None of the values below was calculated or measured; each is a machine-learned estimate of what the named method would yield. Some random noise has been added.

At the ML-estimated r²SCAN level, the work of separation for a film of molybdenum(110) on Sr-terminated orthorhombic perovskite-structured strontium zirconate (101) with 3.0 atoms/nm² of S at the interface (remark: not checked against measurements) is about 0.3 J/m^2.
The ML-estimated r²SCAN+rVV10 functional places the work of adhesion (energy per area to part the interface into relaxed surfaces, leaving the impurity where the energy is lower) for a layer of nickel(111) on a substrate of wurtzite-structured aluminum nitride (10-10) with 6.5 atoms/nm² of Cl sandwiched between them (remark: this method failed its lab check) at about 0.6 J/m^2.
The short answer is that the ML-estimated r²SCAN+rVV10 work of adhesion (energy per area to part the interface into relaxed surfaces, leaving the impurity where the energy is lower) for yttrium(0001) on rock salt-structured hafnium carbide (001) with 2.8 atoms of O per square nanometre between them (remark: this method has passed no lab check, and failed one on pairs that react) is 2.5 J/m^2.
In this work, the relaxed separation work (lower of the values for leaving the impurity on the film or on the substrate) for the platinum(111)/wurtzite-structured zinc oxide (11-20) stack with an amount of O equivalent to 0.62 ML between the layers (remark: not checked against measurements) at the ML-estimated r²SCAN level is 0.4 J/m^2.
With the ML-estimated r²SCAN+rVV10 functional, the relaxed work of separation (cost per unit area of detaching the film, with the impurity on the more favourable face) for the iridium(001)/bismite-structured bismuth oxide (010) interface after the addition of 4.1e14 atoms/cm² of C (remark: this method failed a lab check: a work of adhesion's change between two substrates) works out to 1.2 J/m^2.
We consider the ruthenium aluminide (110)/β-YF3-structured yttrium fluoride (111) interface with Mn at 6.7 atoms per nm² (remark: this method failed a lab check: a work of adhesion's change between two substrates), for which the ML-estimated r²SCAN+rVV10 relaxed separation work is 1.10 J/m^2.
This section concerns the interface between lithium(110) and rock salt-structured hafnium carbide (110) containing 3.3e14 O atoms per square centimetre (remark: not checked against measurements), whose work of separation in ML-estimated r²SCAN is about 2.50 J/m^2.
As for the rhodium(001)/rhombohedral trifluoride-structured aluminum fluoride (10-10) interface with C at a dose of 4.2e14 cm^-2 (remark: this method failed a lab check: a work of adhesion's change between two substrates), the relaxed work of separation with ML-estimated r²SCAN+rVV10 comes out at 0.5 J/m^2.
If ML-estimated r²SCAN is used for iridium(111) on orthorhombic perovskite-structured calcium stannate (001) with 11.2 atoms/nm² of Mg where the two meet (remark: not checked against measurements), the resulting work of separation after relaxation is 2.98 J/m^2.
For the relaxed adhesion energy (work per area to split the interface, minimized over which surface keeps the impurity) for the thallium(0001)/C40-structured tantalum disilicide (10-11) interface with a sheet density of 8.1e14 Cl atoms per cm² (remark: not checked against measurements), the ML-estimated r²SCAN value is 0.5 J/m^2.
What does ML-estimated r²SCAN give for the relaxed separation work of the interface between chromium(110) and VSi-terminated A15-structured trivanadium silicide (001) containing 6.1 atoms of H per square nanometre (remark: not checked against measurements)? about 3.8 J/m^2.
Modelling an interface holding O at a coverage of 0.20 ML between gold(111) and rock salt-structured sodium fluoride (001) (remark: not checked against measurements) with ML-estimated r²SCAN, one finds that the relaxed work of separation (impurity left on the energetically preferred surface) is 0.2 J/m^2.
If you need the relaxed separation work for the interface between tungsten(110) and fluorite-structured calcium fluoride (111) containing an amount of N equivalent to 0.27 ML (remark: not checked against measurements), ML-estimated r²SCAN gives 0.36 J/m^2.
Turning to palladium(001) on rutile-structured tin dioxide (101) with 0.70 ML of H where the two meet (remark: this method failed a lab check: a work of adhesion's change between two substrates), the ML-estimated r²SCAN+rVV10 relaxed separation energy per unit area amounts to 1.3 J/m^2.
